According to ML-r2SCAN shifted to the HSE06 gap, Ba7Ge2NbN9 (space group #11) has an estimated onset–gap separation (E_onset − E_gap) of 0.240 eV.

At the ML-r2SCAN+rVV10 shifted to the HSE06 gap level, TeOF2 (space group #4) shows an estimated onset–gap separation (E_onset − E_gap) of 0.098 eV.

At the ML-r2SCAN shifted to the HSE06 gap level, Ca2SmCu2GaO7 (space group Ima2) (remark: 4f levels left out) shows an estimated onset–gap separation (E_onset − E_gap) of 0.451 eV.

At the ML-r2SCAN+rVV10 shifted to the HSE06 gap level, Na2ZnCl4 (space group #139) shows an estimated onset–gap separation (E_onset − E_gap) of 0.669 eV.

According to ML-r2SCAN+U shifted to the HSE06 gap, KGdNi4Ge6O18 (space group #63) has an estimated onset–gap separation (E_onset − E_gap) of 0.577 eV.

According to ML-r2SCAN+rVV10 shifted to the HSE06 gap, CsRbZr2P2Se10 (space group #1) has an estimated onset–gap separation (E_onset − E_gap) of 0.118 eV.

According to ML-r2SCAN+U shifted to the HSE06 gap, MnWF6 (space group #148) has an estimated onset–gap separation (E_onset − E_gap) of 0.508 eV.

At the ML-r2SCAN+rVV10 shifted to the HSE06 gap level, Cs5Rb5Na10At8I12 (space group I-4m2) shows an estimated onset–gap separation (E_onset − E_gap) of 0.089 eV.

At the ML-r2SCAN shifted to the HSE06 gap level, K2TlInO4 (space group #10) shows an estimated onset–gap separation (E_onset − E_gap) of 0.607 eV.

At the ML-r2SCAN+U shifted to the HSE06 gap level, Y2NiF7 (space group P21/c) shows an estimated onset–gap separation (E_onset − E_gap) of 0.198 eV.

According to ML-r2SCAN shifted to the HSE06 gap, Sr2PaCu2Se5 (space group C2/m) has an estimated onset–gap separation (E_onset − E_gap) of 0.198 eV.

According to ML-r2SCAN shifted to the HSE06 gap, Bi2Pb2O7 (space group #227) has an estimated onset–gap separation (E_onset − E_gap) of 0.619 eV.

According to ML-r2SCAN shifted to the HSE06 gap, LiRuI5 (space group #15) has an estimated onset–gap separation (E_onset − E_gap) of 0.114 eV.

At the ML-r2SCAN shifted to the HSE06 gap level, NaLaP4O12 (space group #14) shows an estimated onset–gap separation (E_onset − E_gap) of 0.081 eV.

According to ML-r2SCAN+rVV10 shifted to the HSE06 gap, Cs5Na3Tl2PbCl14 (space group #149) has an estimated onset–gap separation (E_onset − E_gap) of 0.178 eV.

At the ML-r2SCAN shifted to the HSE06 gap level, Li3MgNpCO7 (space group #144) shows an estimated onset–gap separation (E_onset − E_gap) of 0.074 eV.

At the ML-r2SCAN+rVV10 shifted to the HSE06 gap level, CsGdS2 (space group #194) shows an estimated onset–gap separation (E_onset − E_gap) of 0.371 eV.

At the ML-r2SCAN+rVV10 shifted to the HSE06 gap level, RaBaSiS4 (space group #11) shows an estimated onset–gap separation (E_onset − E_gap) of 0.374 eV.

According to ML-r2SCAN shifted to the HSE06 gap, NaCoFeH6 (space group #156) has an estimated onset–gap separation (E_onset − E_gap) of 0.192 eV.

According to ML-r2SCAN shifted to the HSE06 gap, Ba3Bi(BSe3)3 (space group #148) has an estimated onset–gap separation (E_onset − E_gap) of 0.118 eV.

At the ML-r2SCAN+rVV10 shifted to the HSE06 gap level, AlSbNCl5 (space group #2) shows an estimated onset–gap separation (E_onset − E_gap) of 0.100 eV.

At the ML-r2SCAN+rVV10 shifted to the HSE06 gap level, Rb8I4BrClF2 (space group #10) shows an estimated onset–gap separation (E_onset − E_gap) of 0.069 eV.

At the ML-r2SCAN shifted to the HSE06 gap level, Ba3MgGe2 (space group Ibam) shows an estimated onset–gap separation (E_onset − E_gap) of 0.167 eV.

At the ML-r2SCAN+rVV10 shifted to the HSE06 gap level, Li3ClBr2 (space group Imm2) shows an estimated onset–gap separation (E_onset − E_gap) of 0.057 eV.